Estimates, from a fitted model

For each compound: ML-estimated thermal conductivity [W m⁻¹ K⁻¹]; ML-estimated volume per atom [Å³]; ML-estimated enthalpy of formation from the elements [eV/atom]
P3̄m1 CaCr₂Sb₂: 9.8 23 -0.42
Au5Cl7: 0.79 26 -0.27
CuNaS: 1.55 17.2 -0.81
Fe₀.₉₉Pd₀.₀₁Sb₂: 4.24 20 -0.07
Fm-3m KBiTe2: 0.74 36 -0.60
SrFCaBiS₃: 1.00 23 -2.00
KY(MoO₄)₂: 3.06 14.6 -2.54
Cu2CoWO6: 2.36 11.1 -1.48